Surrogate-model predictions

## Si (silicon), defect pair of fluorine in an interstitial position and a native silicon interstitial
estimated hybrid DFT (HSE06) results
Eb (F_i^- + Si_i^0 ⇌ (F_i-Si_i)^-, positive = bound): 1.66 eV